Er$_{3}$Ir$_{3}$Ga$_{8}$ in R$\bar{3}$, no. 148 | ML-DFT-r2SCAN (remark: 4f levels left out) | estimated band gap: 0.00 eV
MgPdSc$_{4}$O$_{8}$ in I$\bar{4}$m2, no. 119, calculated at 300 K | ML-r2SCAN+U | isotopically pure lattice thermal conductivity: 14.4 W/(m K)
Cd2ZnTeO6 in R3 | ML-DFT-r2SCAN | bulk modulus: 142 GPa
germanium–Si$_{0.8125}$Ge$_{0.125}$Sn$_{0.0625}$ heterointerface on GaAs(110) | ML-HSE06 + SOC (remark: this method failed a lab check) | hole barrier from the first layer into the second: 0.44 eV
amorphous Te48Ge28Si24 oxide | ML-r2SCAN+rVV10 (remark: a learned potential made the glass) | Young's modulus: 51.9 GPa
PbSb$_{2}$O$_{6}$ in P$\bar{3}$1m, no. 162 | ML-DFT-r2SCAN | mean lattice thermal conductivity with one isotope of each element at 300 K by the Boltzmann equation in r2SCAN: 5.6 W/(m K)
Ba$_{5}$Ga$_{4}$Te$_{4}$S$_{7}$ in Imm2, no. 44, Te diffusing interstitially, ion charge: 1, path: the easiest | ML-HSE06 on a learned potential's paths | migration barrier: 0.44 eV
Fm$\bar{3}$m gold(100) on a F$\bar{4}$3m SiGe(110) substrate | ML-r2SCAN+rVV10 (remark: this method failed a lab check) | work of separation: 2.29 J/m²
monolayer h-BN on Mg(10-10) | ML-r2SCAN+rVV10 | unrelaxed work of separation: 0.20 J/m²
Cs2AuBi in P42/m, neutral Au vacancy, Au-rich | ML-r2SCAN+rVV10 | formation energy: 1.00 eV
Ca2VN3 in C2/c, neutral N vacancy, N-rich | ML-DFT-r2SCAN | formation energy: 3.11 eV
YCoAl in P$\bar{6}$2m, no. 189, (11$\bar{2}$2) surface | ML-DFT-r2SCAN | surface energy: 1.44 J/m²